Surrogate-model predictions for possibly hypothetical materials:

## CsP7 (Pbcm)
ML-r2SCAN+rVV10 results
remark: without LO-TO splitting
highest-frequency Γ mode without LO–TO splitting: 500 1/cm

## Ca2AgBiS4 (Fmm2), point defect Tm_Ca
ML-hybrid DFT (HSE06) results
remark: further charges may be stable; 4f levels left out
trap level E_t − E_v (0/+1): 1.28 eV

## CeCuS2(001) surface (Pnma), from the bulk band edges
ML-r2SCAN+rVV10 results
E_vac − E_VBM: 4.78 eV

## KI(110) grown on Ca3BN3(110)
ML-r2SCAN+rVV10 results
remark: this method failed a lab check
interfacial work of separation: 0.35 J m-2

## BaIn2O4 (Pnma), neutral In vacancy, In-rich
ML-DFT (r2SCAN) results
E_f: 8.06 eV

## KC3ON4H (C2/c), neutral point defect V_O, O-rich limit
ML-DFT (r2SCAN) results
E_f: 3.12 eV

## Mo3Tl on amorphous Al2O3
ML-DFT (r2SCAN) results
remark: a learned potential made the glass; this method failed a lab check
eWF: 4.06 eV

## AgW8Au (C2/m)
ML-DFT (r2SCAN) results
formation energy from the elements: 0.10 eV per atom

## ScTi3N5 (P3m1)
ML-DFT (r2SCAN) results
elastic shear modulus: 122 GPa

## Sr2PdO3(001) contacted by Co2MnAl(100)
ML-r2SCAN+rVV10 with HSE06 band edges results
remark: this method failed a lab check
electron barrier height: 0.53 eV

## Y2Zr3Ta3Mn3Al4 (Cm)
ML-DFT (r2SCAN) results
predicted bandgap energy: 0.00 eV

## MgMoN2(10-14) with a SrWO4(001) overlayer, coincidence cell 2
ML-r2SCAN+rVV10 with HSE06 band edges results
barrier height for holes going from SrWO4 to MgMoN2: -4.82 eV

## melt-quenched amorphous Bi0.7Ti0.2Hf0.1O1.65
ML-r2SCAN+rVV10 results
remark: a learned potential made the glass
ΔE_form: -2.04 eV per atom

## SnCl2 (stannous chloride) (Fm-3m)
ML-r2SCAN+rVV10 results
elastic shear modulus: 13.6 GPa

## melt-quenched amorphous Lu0.73Ti0.19Ge0.08O1.635
ML-r2SCAN+rVV10 results
remark: a learned potential made the glass
ΔE_form: -3.52 eV per atom

## melt-quenched amorphous As11Ga48Ge6Si35
an ML model of a learned potential results
volumetric mass density: 4.36 g/cm3